Machine-learning estimates for real and hypothetical materials (not calculations)

Calculations on CaMgSi (Pnma) with ML-r²SCAN yield an energy of cohesion of 3.3 eV/atom.
Calculations on tetragonal MgRhNiSb (P4/nmm) with ML-r²SCAN yield an energy of cohesion of 4.0 eV/atom.
With ML-r²SCAN, we obtain for monoclinic Ga$_{8}$Cu$_{2}$Rh (C2/m) an energy of cohesion of 3.4 eV/atom.
Calculations on tetragonal Mg$_{3}$Ag$_{3}$HgPd$_{16}$Au$_{3}$ (P4mm) with ML-r²SCAN yield an energy of cohesion of 3.7 eV/atom.
Calculations on monoclinic Sb$_{8}$ScAl$_{2}$ (C2/m) with ML-r²SCAN yield an energy of cohesion of 3.1 eV/atom.
Calculations on monoclinic Sc$_{2}$NiTaC (Pm) with ML-r²SCAN yield an energy of cohesion of 6.2 eV/atom.
Calculations on ZrCo6Al6 (Immm) with ML-r²SCAN yield an energy of cohesion of 4.7 eV/atom.
Calculations on monoclinic Pu$_{4}$NiGe (C2/c) with ML-r²SCAN yield an energy of cohesion of 4.0 eV/atom.
Calculations on Ca9Mg8In4Ag3 (P4/mmm) with ML-r²SCAN yield an energy of cohesion of 2.4 eV/atom.
With ML-r²SCAN, we obtain for monoclinic Fe$_{2}$Co$_{7}$Tl$_{2}$B$_{8}$ (Pm) an energy of cohesion of 5.2 eV/atom.
Calculations on cubic Zr$_{4}$RhH$_{12}$ (Im-3m) with ML-r²SCAN yield an energy of cohesion of 3.8 eV/atom.
Calculations on Mg5Zn2In4 (Pbam) with ML-r²SCAN yield an energy of cohesion of 2.0 eV/atom.
Calculations on Li4InF7 (P-1) with ML-r²SCAN yield an energy of cohesion of 4.3 eV/atom.
Calculations on tetragonal NaTcO$_{4}$ (sodium technetate(VII)) (I4$_{1}$/amd) with ML-r²SCAN+rVV10 yield an energy of cohesion of 4.9 eV/atom.
With ML-r²SCAN, we obtain for tetragonal Hg$_{2}$SiAs$_{2}$Te (I-4m2) an energy of cohesion of 2.3 eV/atom.
Calculations on tetragonal CuNaTaWO$_{6}$ (P4bm) with ML-r²SCAN yield an energy of cohesion of 6.0 eV/atom.
With ML-r²SCAN, we obtain for monoclinic Y$_{3}$Zn$_{6}$Ge$_{3}$N$_{7}$ (Pm) an energy of cohesion of 4.2 eV/atom.
Calculations on Cu3Pd2Ni (Cmmm) with ML-r²SCAN yield an energy of cohesion of 4.1 eV/atom.
Calculations on tetragonal Ca$_{7}$La$_{14}$YFe$_{7}$Ge$_{2}$S$_{7}$ (P4/mmm) with ML-r²SCAN yield an energy of cohesion of 4.5 eV/atom.
Calculations on Hf7Sc15Mn2Al14 (I4mm) with ML-r²SCAN yield an energy of cohesion of 4.6 eV/atom.
With ML-r²SCAN, we obtain for rhombohedral AlZn$_{2}$InFe$_{9}$Ag (R3) an energy of cohesion of 3.8 eV/atom.
Calculations on tetragonal Ba$_{2}$TiSi$_{4}$Pd$_{11}$Pt$_{2}$ (I4mm) with ML-r²SCAN yield an energy of cohesion of 4.9 eV/atom.
Calculations on trigonal K$_{3}$GdV$_{2}$O$_{8}$ (P-3m1) with ML-r²SCAN yield an energy of cohesion of 5.5 eV/atom.
With ML-r²SCAN+rVV10, we obtain for K3Pd3As2 (R-3m) an energy of cohesion of 3.2 eV/atom.
Calculations on Pd3InSn (R-3m) with ML-r²SCAN yield an energy of cohesion of 4.1 eV/atom.
Calculations on hexagonal Zr$_{18}$GeC$_{17}$ (P-62m) with ML-r²SCAN yield an energy of cohesion of 7.5 eV/atom.
With ML-r²SCAN+rVV10, we obtain for rhombohedral ScZr$_{4}$Te$_{8}$ (R-3m) an energy of cohesion of 4.8 eV/atom.
With ML-r²SCAN, we obtain for hexagonal Er$_{5}$Ge$_{3}$O$_{12}$S (P6$_{3}$/m) an energy of cohesion of 6.3 eV/atom.
Calculations on orthorhombic Sc$_{3}$MoN$_{5}$ (Pnma) with ML-r²SCAN yield an energy of cohesion of 6.1 eV/atom.
Calculations on hexagonal Zr$_{2}$CTe (P6$_{3}$/mmc) with ML-r²SCAN yield an energy of cohesion of 6.4 eV/atom.
Calculations on monoclinic Hf$_{10}$U$_{2}$Ti$_{3}$C$_{9}$N$_{6}$ (P2) with ML-r²SCAN yield an energy of cohesion of 7.5 eV/atom.
Calculations on HfMg4Ga6Ir4Au (Cm) with ML-r²SCAN yield an energy of cohesion of 4.4 eV/atom.